Machine-learning estimates, not calculations

compound; method; remark; work of separation [J/m²]
tetragonal CoPt(001) deposited on orthorhombic ScGe(001); estimated r²SCAN+rVV10; -; 3.52
orthorhombic GeS(100) deposited on orthorhombic TlAgTe(101); estimated r²SCAN+rVV10; -; 0.42
Fm-3m Ir2P(100) on F-43m InP(100); estimated r²SCAN+rVV10; this method failed a lab check: work of separation; 3.98
Ca(001) on a MoO2(100) substrate; estimated r²SCAN+rVV10; this method has passed no lab check, and failed one on pairs that react; 2.44
trigonal NiTe2(0001) deposited on monoclinic Nb2Se(100); estimated r²SCAN+rVV10; -; 1.29
cubic SrPd2(110) deposited on cubic Na2O(110); estimated r²SCAN+rVV10; this method failed a lab check: work of separation; 1.47
cubic GaAs(110) deposited on tetragonal AlInAs2(112) [zincblende (110)]; estimated r²SCAN+rVV10; -; 1.66
rhombohedral BiAlO3(11-20) deposited on cubic LuNiSb(110); estimated r²SCAN+rVV10; -; 2.02
hexagonal K3P(10-10) deposited on cubic ScF3(110); estimated r²SCAN+rVV10; -; 0.47
hexagonal MoP(10-10) deposited on tetragonal Rb2HgO2(001); estimated r²SCAN+rVV10; this method failed a lab check: work of separation; 0.44
cubic Ni3Si(100) deposited on hexagonal Tl(10-10); estimated r²SCAN+rVV10; -; 2.43
cubic Rh2P(111) deposited on orthorhombic VB(001); estimated r²SCAN+rVV10; -; 3.76